Crystal; Symmetry; Functional; Imaginary dielectric function ε_2 (interband only) at 3 eV
AlCoCu2Fe3Zn2; No. 99; ML-r²SCAN; 12.4
C2GeHf5SiSn; No. 156; ML-r²SCAN; 13.9
In2Pd2Zr; No. 59; ML-r²SCAN; 13.1
Sb3Se5Y8; No. 166; ML-r²SCAN; 6.90
RuSiTc; No. 107; ML-r²SCAN; 23.9
Cu37Mn7Sn6Ti7; No. 8; ML-r²SCAN; 14.9
AgHf2Nb; No. 123; ML-r²SCAN; 14.0
RuAu4Zn2Al; R-3m; ML-r²SCAN; 12.8